Surrogate-model predictions for known or invented materials (not simulated directly).

Formula	Theory	Remark	Separation work [J m⁻²]
nickel(001)/TiO2-terminated strontium titanate (001)	ML-r2SCAN+rVV10	this method failed a lab check	1.9
palladium(111)/Ti-terminated titanium tin carbide (0001)	ML-r2SCAN+rVV10	this method failed a lab check	5.6
AgMg(110)/Ca-terminated calcium titanate (010)	ML-r2SCAN+rVV10	this method failed a lab check	0.9
cadmium(0001)/O-terminated PdCoO₂(0001)	ML-r2SCAN+rVV10	this method failed a lab check	2.2
Al3Sc(111) on ZrO2(111) (baddeleyite structure)	ML-r2SCAN+rVV10	this method failed a lab check	1.2
nickel(111)/Ti-terminated pentatitanium trisilicide (101̄1)	ML-r2SCAN+rVV10	this method failed a lab check	4.3
iron(110)/dimolybdenum nitride (101)	ML-r2SCAN+rVV10	this method failed a lab check	4.1
platinum(001)/vanadium carbide (110)	ML-r2SCAN+rVV10	this method failed a lab check	4.8
CuZn(110)/tungsten trioxide (010)	ML-r2SCAN+rVV10	this method failed a lab check	0.7
Ce(001) on CuAlO2(01−12) (delafossite structure)	ML-r2SCAN+rVV10	this method failed a lab check	2.0
CuAu(101) on PtCoO2(01−12) (delafossite structure)	ML-r2SCAN+rVV10	this method failed a lab check	1.9
titanium aluminide (101)/calcium fluoride (111)	ML-r2SCAN+rVV10	this method failed a lab check	0.5
sodium(110)/lithium chloride (110)	ML-r2SCAN+rVV10	this method failed a lab check	0.3
thallium(0001)/N-terminated ditantalum nitride (112̄1)	ML-r2SCAN+rVV10	this method failed a lab check	1.0
lead(001)/α-cristobalite-type silica(001)	ML-r2SCAN+rVV10	this method failed a lab check	1.0
sodium(110)/molybdenum dioxide (1̄01)	ML-r2SCAN+rVV10	this method failed a lab check	1.4
nickel(001)/ruthenium dioxide (110)	ML-r2SCAN+rVV10	this method failed a lab check	2.8
lithium(110)/BaO-terminated barium zirconate (001)	ML-r2SCAN+rVV10	this method failed a lab check	0.8
iridium(001)/Si-terminated cobalt monosilicide (111)	ML-r2SCAN+rVV10	this method failed a lab check	4.7
rhenium(0001)/C54-type titanium disilicide (001)	ML-r2SCAN+rVV10	this method failed a lab check	4.7
zirconium(0001)/zinc metatitanate (101̄4)	ML-r2SCAN+rVV10	this method failed a lab check	3.1
indium(101)/iridium oxide (101)	ML-r2SCAN+rVV10	this method failed a lab check	2.1
Cd(0001) on ZnO(10−10) (wurtzite structure)	ML-r2SCAN+rVV10	this method failed a lab check	1.0
bismuth(0001)/magnesium tungstate (1̄11)	ML-r2SCAN+rVV10	this method failed a lab check	0.3